Within ML-hybrid DFT (HSE06), F on O's site in BaCO3 (R-3c) (remark: further charges may be stable) is found to have a (-/0) CTL below the CBM of 2.6 eV. Yb7Co15Ni14Pd (P21/c) was studied in ML-DFT (r2SCAN), where its ε″ (interband, 1.25 eV) equals 36.